# Properties predicted by machine learning for possibly hypothetical materials (not calculations)

Hf2MgS3 (space group P-4m2)
functional: ML-r²SCAN
resistivity ρ at 300 K: 47 uOhm cm

amorphous Ag6Se80S14
functional: ML-r²SCAN+rVV10
remark: a learned potential made the glass
ρ: 4.30 g/cm³

amorphous Ge65Ta22Pb7La6 oxide
functional: ML-r²SCAN+rVV10
remark: a learned potential made the glass
ρ: 5.29 g/cm³

Cd0.9375Mg0.0625Se–Hg0.4375Cd0.125Mg0.4375S0.75Se0.25 heterointerface grown on InP(001)
functional: ML-HSE06 + spin-orbit coupling
remark: this method failed a lab check
valence band step from the second layer to the first layer: 0.41 eV

monolayer SnS on Tl(10-10)
functional: ML-r²SCAN+rVV10
work of adhesion W_adh for rigid separation: 0.45 J m⁻²

rhombohedral Ge2AlRh3S8 (space group R-3m), (01-18)-oriented surface
functional: ML-r²SCAN+rVV10
surface energy per unit area: 0.89 J m⁻²

tetragonal DyYGeS (space group I41/amd)
functional: ML-r²SCAN, quasi-harmonic to first order
average linear CTE at 300 K (r2SCAN): 10.7 10⁻⁶/K

cubic K2SnCl6 (space group Fm-3m)
functional: ML-r²SCAN and r²SCAN+rVV10
ion-clamped dielectric constant: 2.81

Pr8YGa (space group P4/mmm), (112) surface
functional: ML-r²SCAN
work function Φ: 3.05 eV

rhombohedral Rb2Nd3Tm3Hg7C2O18 (space group R-3m)
functional: ML-r²SCAN
remark: 4f levels left out
estimated bandgap: 2.47 eV

film of antifluorite Mg2Si (111) on tetragonal Ba2ZrO4 (001)
functional: ML-r²SCAN+rVV10
remark: this method failed a lab check
work of separation: 1.04 J m⁻²

film of cubic RbCl (100) on antifluorite Na2O (111)
functional: ML-r²SCAN+rVV10
remark: this method failed a lab check
work of separation: 0.23 J m⁻²

zircon-type TaBO4 (110) on top of trigonal La2O3 (0001)
functional: ML-r²SCAN+rVV10 with HSE06 band edges
valence band step from the substrate to the film: -1.21 eV

orthorhombic Pt2SiS2 (space group Pbcn), (110)-oriented surface
functional: ML-r²SCAN
surface energy per unit area: 0.74 J m⁻²

In0.625Ga0.375As0.8125P0.1875–In0.625Ga0.375As heterointerface grown on InP(001)
functional: ML-HSE06 + spin-orbit coupling
remark: this method failed a lab check
valence band step from the second layer to the first layer: -0.08 eV

orthorhombic Ba9In12Pd14Pt2 (space group Immm), (112)-oriented surface
functional: ML-r²SCAN
surface energy per unit area: 0.71 J m⁻²

monoclinic Ca4LaO(BO3)3 (space group Cm), calcium-site lithium, optimal growth conditions for forming the defect
functional: ML-r²SCAN with HSE06 band edges
remark: further charges may be stable
formation energy (EF = Eg/2): -0.17 eV

rhombohedral KScS2 (space group R-3m), (20-25)-oriented surface, from the bulk band edges
functional: ML-HSE
ionization energy: 5.07 eV

Cu2HfRuS5 (space group P63/mmc), (21-30) surface
functional: ML-r²SCAN+rVV10
surface energy per unit area: 0.78 J m⁻²

hexagonal Ru3Ge (space group P63/mmc)
functional: ML-r²SCAN, quasi-harmonic to first order
average linear CTE at 300 K (r2SCAN): 10.3 10⁻⁶/K

film of fcc Ag (110) on cubic HoTl (110)
functional: ML-r²SCAN+rVV10
remark: this method failed a lab check
work of separation: 2.10 J m⁻²

In0.1875Al0.5Ga0.3125As–Al0.75Ga0.25As heterointerface grown on Al0.375Ga0.625As(001)
functional: ML-HSE06 + spin-orbit coupling
remark: this method failed a lab check
conduction band step from the first layer to the second layer: -0.02 eV

monoclinic CaZnAl11 (space group C2/m)
functional: ML-r²SCAN
elastic shear modulus: 29.8 GPa

monolayer PbI2 on Ag(100)
functional: ML-r²SCAN+rVV10 with HSE06 band edges
remark: this method failed a lab check
Schottky barrier Φn: -0.25 eV